{"compound": "Rb3Mn7Zn3Sb6As6", "space_group": "#8", "method": "ML-DFT (r2SCAN)", "formation energy [eV per atom]": -0.40}
{"compound": "NbAsW2O11", "space_group": "#1", "method": "ML-r2SCAN+U", "electronic permittivity": 5.10}
{"compound": "glassy Zn67N33 (ρ = 2.428 g/cm³)", "method": "ML-r2SCAN+rVV10", "remark": "a learned potential made the glass", "formation energy [eV/atom]": 0.00}
{"compound": "NaVF6 (511) surface", "space_group": "#15", "method": "ML-r2SCAN+rVV10", "surface energy [J/m²]": 0.21}
{"compound": "Ba0.5Sr0.5Sn0.25Ge0.75O3/Ba0.5Sr0.5GeO3 heterojunction on a (001) BaSnO3 substrate", "method": "an ML model of a dielectric-dependent hybrid + spin-orbit coupling", "remark": "this method failed a lab check", "electron barrier from the first layer into the second [eV]": -0.27}
{"compound": "MnAl3Si2As3Se", "space_group": "#160", "method": "ML-hybrid DFT (HSE06)", "formation energy [eV per atom]": -0.49}
{"compound": "ScGe/6H-SiC (0001) metal-semiconductor junction", "method": "ML-r2SCAN with HSE06 band edges", "remark": "this method failed a lab check", "electron barrier [eV]": 0.96}
{"compound": "MgBaCr2O8", "space_group": "#119", "method": "ML-DFT (r2SCAN)", "hole mass [m_e]": 4.2}